* CsAcHg2O2S2 (R-3m), (0001) surface: ML-r2SCAN+rVV10 ionization potential (IP) 3.66 eV
* P63mc CdSe(11-20) on C2/m CuAl(001): ML-r2SCAN+rVV10 (remark: this method failed a lab check) interface separation energy 1.23 J m-2
* Mn2TiGe (manganese titanium germanide) (Fm-3m), (110) surface: ML-DFT-r2SCAN DFT-r2SCAN adsorption energy of atomic chlorine -2.35 eV
* Cd(0001) on CdF2(111) (fluorite structure): ML-r2SCAN+rVV10 with HSE06 band edges n-type Schottky barrier height 0.19 eV
* interface between crystalline HfIrC2 and Al2O3, with 4.5 interfacial O atoms per nm²: ML-DFT-r2SCAN (remark: a learned potential made the glass; this method failed a lab check) effective work function of the metal on the dielectric 4.16 eV
* La5Bi3 (P63/mcm): ML-r2SCAN+rVV10 elastic shear modulus 28.0 GPa
* KGa3Ta3RuO12 (112) surface (Pmmm): ML-DFT-r2SCAN specific surface energy 1.01 J m-2
* amorphous B74Y19Cr7 oxide: ML-r2SCAN with HSE06's shift (remark: a learned potential made the glass; this method failed a lab check) predicted Tauc-plot optical bandgap 4.76 eV
* La8Al2Ge (lanthanum aluminum germanide) (C2/m), (20-1) surface: ML-DFT-r2SCAN work function Φ 2.82 eV
* Mg2GeO4 (Pnma), Ge vacancy (V_{Ge}), in the growth that favours it most: ML-r2SCAN with HSE06 band edges (remark: further charges may be stable) defect formation energy at mid-gap 6.30 eV
* PuMn2 (R-3m), neutral Mn vacancy, Mn-rich: ML-DFT-r2SCAN energy of formation 1.55 eV
* amorphous 68.6SiO2·18.3B2O3·13GeO2: ML-DFT-r2SCAN (remark: a learned potential made the glass) zero-frequency dielectric constant 3.83
* Bi4In2Te9 (P-3c1): ML-r2SCAN+rVV10 average linear thermal expansion coefficient at room temperature 12.5 ppm/°C
* junction between InAlAs (56.25% In) and CdSe, strained to InP (001): ML-HSE06+SOC (remark: this method failed a lab check) VBO (first layer relative to the second layer) 0.52 eV
* Ho2Po4O11 (C2/c): ML-DFT-r2SCAN incompressibility 87 GPa
* RaSc2(TeO3)4 (P-1), (010) surface, from the bulk band edges: ML-DFT-HSE06 ionization potential (IP) 6.77 eV